Estimated by a model fitted to DFT

- Fdd2 Y3Ge5(010) on Fm-3m Ag(110): estimated r²SCAN+rVV10 interfacial work of separation 1.7 J/m2
- P-3m1 CaMg2As2(0001) on F-43m InP(111)B: estimated r²SCAN+rVV10 interfacial work of separation 1.3 J/m2
- Pbcn W2C(010) on F-43m LiZnN(110): estimated r²SCAN+rVV10 (remark: this method failed a lab check: work of separation) interfacial work of separation 3.1 J/m2
- Pnma HfSi(110) on Pnma ZrPtGe(001): estimated r²SCAN+rVV10 interfacial work of separation 2.9 J/m2